Neither calculated nor measured, every value below is a machine-learned model's estimate of what the named method would find. Some random noise has been added.

The neutral-pair binding energy for a defect pair in Si (Fd-3m) with Mn at a site normally held by Si next to substitutional Ge, according to ML-HSE06, is 0.06 eV.
The short answer is that the ML-HSE06 defect binding energy (pair and separate parts all uncharged, positive means bound) for a complex of one Ni atom in an interstitial position and W on the Ge sublattice at nearest-neighbour separation in quartz-type GeO2 is 3.4 eV.
For the B_Si substitutional defect at the Rh2Ge/Si(001) interface (remark: an idealized interface), we find the ML-r2SCAN solute segregation energy (energy with the dopant at its preferred interface site less that with it in the semiconductor) to be -0.29 eV.
[ML-r2SCAN] The relaxed adhesion energy (work per area to split the interface, minimized over which surface keeps the impurity) for the Cu(001)/rutile-type SnO2(110) interface with F at a dose of 5.8e14 cm^-2 (remark: not checked against measurements) is 1.5 J/m2.
In ML-HSE06, the defect-defect binding energy associated with Cd occupying one La site as a nearest neighbour of the V_La defect in La2O3 (P-3m1) (remark: all defects neutral) is -0.68 eV.
